compound & theory & remark & separation work [J/m2] \\
\hline
La(001) on WSi2(101) (molybdenum disilicide structure) & ML-r2SCAN+rVV10 & this method failed a lab check & 3.08 \\
Pd(001)–andalusite-structured Al2SiO5(001) interface & ML-r2SCAN+rVV10 & this method failed a lab check & 1.04 \\
Rh(001)–N-ended δ-MoN-structured MoN(11−20) interface & ML-r2SCAN+rVV10 & this method failed a lab check & 2.96 \\
Pb(111)–In2O3(110) (bixbyite type) interface & ML-r2SCAN+rVV10 & this method failed a lab check & 0.99 \\
Be(0001) on LaScO3(100) (orthorhombic perovskite structure) & ML-r2SCAN+rVV10 & this method failed a lab check & 1.45 \\
Ag(001)–β-YF3-structured YF3(001) interface & ML-r2SCAN+rVV10 & this method failed a lab check & 0.55 \\
Re(0001)–Mg-ended aluminium diboride-structured MgB2(0001) interface & ML-r2SCAN+rVV10 & this method failed a lab check & 3.33 \\
Ir(001)–MnP-structured NiGe(210) interface & ML-r2SCAN+rVV10 & this method failed a lab check & 3.86 \\
Pt(111)–bixbyite-structured Y2O3(110) interface & ML-r2SCAN+rVV10 & this method failed a lab check & 1.56 \\
CuZn(110) on SiO2(111) (α-cristobalite structure) & ML-r2SCAN+rVV10 & this method failed a lab check & 0.57 \\
Ca(111)–rock salt-structured TaC(001) interface & ML-r2SCAN+rVV10 & this method failed a lab check & 1.74 \\
Zn(0001)–HfO2(111) (baddeleyite type) interface & ML-r2SCAN+rVV10 & this method failed a lab check & 0.60 \\
Pt(001)–wurtzite-structured BeO(10−10) interface & ML-r2SCAN+rVV10 & this method failed a lab check & 0.89 \\
Cu3Au(111)–fluorite-structured CaF2(111) interface & ML-r2SCAN+rVV10 & this method failed a lab check & 0.43 \\
Na(110)–C(001) (diamond type) interface & ML-r2SCAN+rVV10 & this method failed a lab check & 1.59 \\
Sc(0001)–rutile-structured IrO2(100) interface & ML-r2SCAN+rVV10 & this method failed a lab check & 6.22 \\